# Approximate values from a learned model (not simulated directly)

[ML-r2SCAN+rVV10] Mg4Se3S (space group Pmn21): zero point energy = 38 meV/atom
[ML-r²SCAN] triclinic Au4InSrYZn (space group P1): zero point energy = 17 meV/atom
[ML-r²SCAN] orthorhombic MoO5Zn2 (space group Pna2_1): zero point energy = 66 meV/atom
[ML-r²SCAN] cubic ordered In0.875Ga0.125As (space group F-43m): zero point energy = 27 meV/atom
[ML-r2SCAN+rVV10] triclinic Al2MgO2Te2 (space group P1): zero point energy = 54 meV/atom
[ML-r2SCAN+rVV10] monoclinic CF3NaO3S (space group P2_1/c): zero point energy = 92 meV/atom
[ML-r²SCAN] BaAg2VHg4 (space group I222): zero point energy = 16 meV/atom
[ML-r2SCAN+rVV10] trigonal CaGeTe3 (space group P-31m): zero point energy = 22 meV/atom
[ML-r²SCAN] SrRuPaO6 (space group P312): zero point energy = 61 meV/atom
[ML-r²SCAN] hexagonal AlS7ThY3 (space group P6_3): zero point energy = 38 meV/atom
[ML-r2SCAN+rVV10] orthorhombic CdRu2SiTe4 (space group Pna2_1): zero point energy = 30 meV/atom
[ML-r2SCAN+U] triclinic Co4MgO12Sr3 (space group P1): zero point energy = 69 meV/atom
[ML-r2SCAN+rVV10] triclinic Cu2Se3Zr (space group P1): zero point energy = 27 meV/atom
[ML-r²SCAN] hexagonal Bi2MgNiPt2 (space group P-6m2): zero point energy = 22 meV/atom
[ML-r²SCAN] trigonal BaO6PtTe (space group P312): zero point energy = 69 meV/atom
[ML-r2SCAN+rVV10] ScRhF6 (space group C2/m): zero point energy = 57 meV/atom